Machine-learning estimates, not calculations

With ML-estimated r2SCAN+rVV10, we obtain for tetragonal NbIr(101) on an orthorhombic Rb₂P₃(001) substrate (remark: this method failed a lab check: work of separation) an ideal work of separation (W_sep) of 0.5 J/m².

Calculations on Fm-3m TiC(100) on Pa-3 MgSe2(100) with ML-estimated r2SCAN+rVV10 (remark: this method failed a lab check: work of separation) yield an ideal work of separation (W_sep) of 0.6 J/m².

With ML-estimated r2SCAN+rVV10, we obtain for rhombohedral Ti₅Al₂C₃(0001) on a cubic HfIr₃(110) substrate an ideal work of separation (W_sep) of 6 J/m².

Calculations on the Re(0001)/GaPO₄(011̄2) interface with ML-estimated r2SCAN+rVV10 (remark: this method failed a lab check: a work of adhesion's change between two substrates) yield a separation work of 1.5 J/m².

Calculations on P6422 TaSi2(0001) on Fm-3m Au(111) with ML-estimated r2SCAN+rVV10 yield an ideal work of separation (W_sep) of 2.8 J/m².

Calculations on tetragonal Ta₂Se(001) on a cubic BP(110) substrate with ML-estimated r2SCAN+rVV10 (remark: this method failed a lab check: work of separation) yield an ideal work of separation (W_sep) of 0.4 J/m².

Calculations on I4/m Hf5Te4(110) on P4/mmm NbRu(110) with ML-estimated r2SCAN+rVV10 yield an ideal work of separation (W_sep) of 2.3 J/m².

With ML-estimated r2SCAN+rVV10, we obtain for monoclinic Te₂O₅(001) on a hexagonal Na₃Sb(0001) substrate an ideal work of separation (W_sep) of 1.5 J/m².

Calculations on R-3m Ti5Al2C3(0001) on Fd-3m HfW2(111) with ML-estimated r2SCAN+rVV10 yield an ideal work of separation (W_sep) of 5.6 J/m².

Calculations on rhombohedral BaTiF₆(112̄0) on a cubic MnO(100) substrate with ML-estimated r2SCAN+rVV10 yield an ideal work of separation (W_sep) of 0.7 J/m².

Calculations on P63/mmc Ti(10-11) on P4/mbm Mo3B2(110) with ML-estimated r2SCAN+rVV10 yield an ideal work of separation (W_sep) of 5.9 J/m².

With ML-estimated r2SCAN+rVV10, we obtain for tetragonal HfSiS(001) on an orthorhombic CrB₄(100) substrate an ideal work of separation (W_sep) of 2.3 J/m².